Rough figures, taken from calculations and perturbed at random

monoclinic HfO2 [P21/c], complex of S at an O site and the O vacancy | approximate HSE06 (remark: a level of S_O–v_O may be missing) | energy gain upon S_O(0) + v_O(0) → S_O–v_O(0): 0.18 eV
α-Al2O3, La substituting for Al as a nearest neighbour of Hf substituting for Al | approximate HSE06 | E(+1/0) − E_VBM: 6.33 eV
silicon, Ge_Si-Na_i complex | approximate HSE06 | pair binding energy at total charge +1: 0.27 eV
monoclinic ZrO2 [P21/c], nearest-neighbour pair of an interstitial F atom and the Ti-on-Zr substitution | approximate HSE06 (remark: Ti_Zr–F_i(+1) can rearrange into a lower defect; Ti_Zr–F_i(+1) is lower with its parts further apart; the host may rearrange around Ti_Zr–F_i(+1); a lower state of Ti_Zr–F_i(+1) may be missing; Ti_Zr–F_i can rearrange into a lower defect; F_i(+1) can rearrange into a lower defect; F_i can rearrange into a lower defect) | binding energy of the pair in charge state +1: -0.25 eV